compound	symmetry	system	method	remark	result
RbLaS₂(101̄4) deposited on Al₂TiO₅(023)	-	-	ML-r²SCAN+rVV10 with HSE06 band edges	-	valence band offset Ev(RbLaS₂) − Ev(Al₂TiO₅) 1.94 eV
Li₇N₅Zn₂	P6₃22	-	ML-r²SCAN	without LO-TO splitting	highest optical phonon frequency at Γ 1058 1/cm
In₆S₇(101) covered by Au(100)	-	-	ML-r²SCAN+rVV10 with HSE06 band edges	this method failed a lab check	electron injection barrier 0.31 eV
HfO₇Ta₂	C2/c	O interstitial (Oᵢ)	ML-r²SCAN with HSE06 band edges	further charges may be stable	E(0/+1) - E_VBM 1.40 eV
interface of In₀.₁₈₇₅Al₀.₆₈₇₅Ga₀.₁₂₅N with In₀.₂₅Al₀.₃₁₂₅Ga₀.₄₃₇₅N, coherently strained to (101̄0)-oriented GaN	-	-	ML-HSE06 with spin–orbit coupling	this method failed a lab check	valence band offset Ev(In₀.₁₈₇₅Al₀.₆₈₇₅Ga₀.₁₂₅N) − Ev(In₀.₂₅Al₀.₃₁₂₅Ga₀.₄₃₇₅N) -0.29 eV
interface of β-Al₀.₅Ga₁.₅O₃ with β-Al₁.₅In₀.₅O₃, coherently strained to (2̄01)-oriented β-Ga₂O₃	-	-	an ML model of a dielectric-dependent hybrid with spin–orbit coupling	this method failed a lab check	valence band offset Ev(β-Al₀.₅Ga₁.₅O₃) − Ev(β-Al₁.₅In₀.₅O₃) 0.03 eV
AlLaNi₂O₆	C2/m	-	ML-r²SCAN+U+rVV10	-	estimated bandgap 0.99 eV
HfNb	P4/nmm	-	ML-r²SCAN	-	formation energy 0.07 eV per atom
K₂S₄Si	C2/c	-	ML-r²SCAN+rVV10	-	r2SCAN-BTE orientationally averaged lattice thermal conductivity at 300 K in the isotopically pure limit 0.77 W/m-K
amorphous Fe₀.₇₅W₀.₁₃B₀.₀₈P₀.₀₄ alloy	-	-	ML-r²SCAN	a learned potential made the glass; the modulus is about 15% above a fully relaxed glass's	elastic modulus (E) 160 GPa
interface of K₀.₅Ag₀.₅NbO₃ with LaScO₃, coherently strained to (001)-oriented NdScO₃	-	-	an ML model of a dielectric-dependent hybrid with spin–orbit coupling	this method failed a lab check	valence band offset Ev(K₀.₅Ag₀.₅NbO₃) − Ev(LaScO₃) 0.43 eV
a-Hf₀.₈₃B₀.₁₇Ox	-	-	ML-r²SCAN+rVV10	a learned potential made the glass	elastic modulus (E) 139 GPa
Br₅CoCr (010) surface	Immm	from the bulk band edges	ML-HSE06	-	ionization energy 7.33 eV
Cs₂RbSeTe₃V	Pmn2₁	-	ML-r²SCAN+rVV10	-	hole eff. mass 1.48 m0
Au₄Cu₂Ru₃Y₃	P3m1	-	ML-r²SCAN	-	estimated bandgap 0.00 eV
a-SiO₂–Ti₃Fe interface	-	-	ML-r²SCAN	a learned potential made the glass; this method failed a lab check	EWF 3.69 eV